These notes report only estimates from a machine-learned model of what the named methods would give, not calculations or measurements. Some random noise has been added.

With the ML-estimated hybrid DFT (HSE06) functional, the binding energy of the complex (neutral defects, energy cost of separating the pair) for Li on Si's site next to interstitial Li in diamond cubic Si (Fd-3m) works out to 1.5 eV.
Using ML-estimated hybrid DFT (HSE06), we find that the neutral-interstitial binding energy for a monovacancy with four In substituted in its first shell in diamond cubic Si (Fd-3m) with interstitial Mn attached is 2.08 eV.
The entry for the In_Si–Al_i complex in diamond cubic elemental silicon records the ML-estimated hybrid DFT (HSE06) E_b for neutral pair from neutral constituents (positive if bound) as 1.7 eV.
Q: What is the ML-estimated hybrid DFT (HSE06) pair binding energy (neutral pair from neutral constituents, positive means attraction) for a Cr(Si)-Cr(Si) pair in diamond cubic elemental silicon? A: about 1.6 eV.
According to ML-estimated hybrid DFT (HSE06), the binding energy (neutral pair from neutral constituents, positive = bound) for a pair made of an Au interstitial and Sr substituting for Ge in zinc-blende SiGe (an ordered alloy) equals about 2.4 eV.
The binding energy (positive if they attract) (between neutral defects) obtained with ML-estimated hybrid DFT (HSE06) for S on Ge's site next to interstitial Zn in zinc-blende SiGe (F-43m, an ordered alloy) is about 2.2 eV.
The short answer is that the ML-estimated hybrid DFT (HSE06) total binding energy for the vacancy-dopant cluster SiGaV in diamond-cubic germanium (remark: all defects neutral) is 0.4 eV.
ML-estimated hybrid DFT (HSE06) puts the incremental binding energy (separate cluster and interstitial minus the combined complex, all neutral) for a single P3V defect in Ge with a single Mo interstitial attached at 3.64 eV.
